| compound | method | remark | work of separation W_sep [J m-2] |
|---|---|---|---|
| P63/mmc Mg(10-11) on P63/mmc WS2(0001), fit 2 | ML-r²SCAN+rVV10 | this method failed a lab check | 0.48 |
| Pbcn W2C(010) on P3121 GeO2(10-11) | ML-r²SCAN+rVV10 | this method failed a lab check | 3.02 |
| Cmcm SrSn(001) on P63/mmc BN(0001), fit 2 | ML-r²SCAN+rVV10 | this method failed a lab check | 0.32 |
| cubic rubidium bromide (110)/cubic indium phosphide (100) interface | ML-r²SCAN+rVV10 | this method failed a lab check | 0.41 |
| body-centered tetragonal indium(101)/antifluorite sodium telluride (110) interface | ML-r²SCAN+rVV10 | this method failed a lab check | 0.46 |
| cubic tantalum nitride (100)/cubic barium fluoride (111) interface | ML-r²SCAN+rVV10 | this method failed a lab check | 0.86 |
| orthorhombic Nb2B3(010)/cubic calcium fluoride (111) interface | ML-r²SCAN+rVV10 | this method failed a lab check | 0.87 |
| γ-Sr2GeSe4(010)/orthorhombic barium metaplumbate (001) interface | ML-r²SCAN+rVV10 | this method failed a lab check | 1.25 |
| fcc nickel(100)/cubic potassium magnesium fluoride (100) interface | ML-r²SCAN+rVV10 | this method failed a lab check | 0.72 |
| fcc gold(111)/orthorhombic antimony selenide (100) interface | ML-r²SCAN+rVV10 | this method failed a lab check | 0.61 |
| rhombohedral SrZrN2(10-14)/RbInSi(110) [F-43m] interface | ML-r²SCAN+rVV10 | this method failed a lab check | 0.72 |
| R-3m Bi(0001) on Pnma SrSnO3(001) | ML-r²SCAN+rVV10 | this method failed a lab check | 0.47 |
| monoclinic magnesium tungstate (010)/tetragonal zinc gallium telluride (100) interface | ML-r²SCAN+rVV10 | this method failed a lab check | 0.19 |
| hexagonal titanium(0001)/orthorhombic calcium zirconate (010) interface | ML-r²SCAN+rVV10 | this method failed a lab check | 2.51 |
| monoclinic lanthanum niobate (010)/γ-Bi2MoO6(110) interface | ML-r²SCAN+rVV10 | this method failed a lab check | 0.83 |
| orthorhombic AlInN2(110) [wurtzite (10-10)]/cubic calcium oxide (100) interface | ML-r²SCAN+rVV10 | this method failed a lab check | 1.28 |
| monoclinic Pd7Se2(10-1)/cubic indium arsenide (100) interface | ML-r²SCAN+rVV10 | this method failed a lab check | 2.12 |
| Fm-3m MgS(100) on P4/nmm LaCuOSe(102) | ML-r²SCAN+rVV10 | this method failed a lab check | 0.82 |
| R3m BaTiO3(11-20) on I41/amd HfSiO4(101) | ML-r²SCAN+rVV10 | this method failed a lab check | 1.70 |
| P213 FeSi(110) on Fm-3m ThP(100) | ML-r²SCAN+rVV10 | this method failed a lab check | 2.39 |
| P4/nmm ZrSiS(001) on I4/mcm Ta5Si3(101) | ML-r²SCAN+rVV10 | this method failed a lab check | 1.79 |
| F-43m ScNiSb(100) on P63/mmc AuSn(10-10) | ML-r²SCAN+rVV10 | this method failed a lab check | 1.87 |
| tetragonal InGaAs2(100) [zincblende (110)]/α-ZnAl2S4(100) interface | ML-r²SCAN+rVV10 | this method failed a lab check | 0.76 |
| cubic cadmium selenide (110)/cubic LaCd(111) interface | ML-r²SCAN+rVV10 | this method failed a lab check | 1.88 |
| γ-AgI(110)/orthorhombic molybdenum trioxide (100) interface | ML-r²SCAN+rVV10 | this method failed a lab check | 0.13 |
| cubic barium telluride (100)/orthorhombic osmium diphosphide (101) interface | ML-r²SCAN+rVV10 | this method failed a lab check | 0.97 |
| cubic FeCo(110)/hexagonal titanium monoselenide (10-10) interface | ML-r²SCAN+rVV10 | this method failed a lab check | 2.28 |
| rhombohedral nickel subsulfide (10-11)/L21 Co2FeGa(110) interface, coincidence cell 2 | ML-r²SCAN+rVV10 | this method failed a lab check | 2.35 |
| orthorhombic yttrium fluoride (010)/α-Ge3N4(10-10) interface | ML-r²SCAN+rVV10 | this method failed a lab check | 0.91 |
| Fd-3m Ge(110) on R-3m NaRhO2(10-14) | ML-r²SCAN+rVV10 | this method failed a lab check | 1.42 |
| Cmce LaOS(111) on I-42d CuInTe2(001) | ML-r²SCAN+rVV10 | this method failed a lab check | 0.57 |
| cubic rubidium oxide (110)/rhombohedral antimony telluride (0001) interface | ML-r²SCAN+rVV10 | this method failed a lab check | 0.46 |